PdO2(010) surface [Pnnm, No. 58] | ML-r2SCAN | tensile surface stress averaged over directions 1.2 N/m
InIrGe(100) surface [P4/nmm, No. 129] | ML-r2SCAN | tensile surface stress averaged over directions 0.9 N/m
Hg3Ho(10-10) surface [P63/mmc, No. 194] | ML-r2SCAN | tensile surface stress averaged over directions 1.2 N/m
MnLuK2O4(001) surface [Fddd, No. 70] | ML-r2SCAN+U | tensile surface stress averaged over directions 0.1 N/m
Mg2YSr4Ba8S15(001) surface [I4/m, No. 87] | ML-r2SCAN+rVV10 | tensile surface stress averaged over directions 0.4 N/m
InMg2N(10-13) surface [P63/mmc, No. 194] | ML-r2SCAN | tensile surface stress averaged over directions 0.8 N/m
CuLaTe2(110) surface [I-42d, No. 122] | ML-r2SCAN | tensile surface stress averaged over directions 0.5 N/m
Co3SiGeTe5O6(01-12) surface [R3m, No. 160] | ML-r2SCAN+U | tensile surface stress averaged over directions 0.2 N/m
IrHgF6(0001) surface [P-31c, No. 163] | ML-r2SCAN | tensile surface stress averaged over directions -0.5 N/m
Rb2GeSe2O8(10-11) surface [R-3m, No. 166] | ML-r2SCAN | tensile surface stress averaged over directions 0.2 N/m
TiSrN2(001) surface [I41/amd, No. 141] | ML-r2SCAN | tensile surface stress averaged over directions 2.1 N/m
NiPtAs(100) surface [F-43m, No. 216] | ML-r2SCAN | tensile surface stress averaged over directions 1.9 N/m
CuPr3N3(110) surface [P4/mmm, No. 123] | ML-r2SCAN | tensile surface stress averaged over directions 1.4 N/m
GaHf2(211) surface [I4/mcm, No. 140] | ML-r2SCAN | tensile surface stress averaged over directions 1.3 N/m
PtZn2O4(100) surface [P2/c, No. 13] | ML-r2SCAN | tensile surface stress averaged over directions -0.3 N/m
TiSc2BeO6(101) surface [Pnma, No. 62] | ML-r2SCAN | tensile surface stress averaged over directions 0.0 N/m
OsNa2F7(001) surface [P-1, No. 2] | ML-r2SCAN | tensile surface stress averaged over directions 0.1 N/m
TaLaAs2(101) surface [I41/amd, No. 141] | ML-r2SCAN | tensile surface stress averaged over directions 1.0 N/m
CaMgGe3 [Pm-3n], (111) surface | ML-r2SCAN | tensile surface stress averaged over directions 0.9 N/m
GaRu2Sr(10-14) surface [R-3m, No. 166] | ML-r2SCAN | tensile surface stress averaged over directions 1.1 N/m
GeO2(010) surface [Pbcn, No. 60] | ML-r2SCAN | tensile surface stress averaged over directions 1.4 N/m
La3Ga5O12 [Ia-3d], (110) surface | ML-r2SCAN | tensile surface stress averaged over directions -0.5 N/m
SrV2O6 [C2/m], (010) surface | ML-r2SCAN | tensile surface stress averaged over directions 0.6 N/m
Ba2CO4(011) surface [P21/c, No. 14] | ML-r2SCAN | tensile surface stress averaged over directions 0.3 N/m